# Neural-network predictions (not simulated directly)

Sr2MoO5 in I-4m2; ML-r²SCAN; non-SOC r2SCAN band gap 3.24 eV
C12H12Ag2CoN8 in P-421c; ML-r²SCAN; non-SOC r2SCAN band gap 2.20 eV
Ca2FeCu3Mo3O16 in P213; ML-r²SCAN; non-SOC r2SCAN band gap 0.87 eV
DyCoWO6 in P-31c; ML-r²SCAN (remark: 4f levels left out); non-SOC r2SCAN band gap 2.02 eV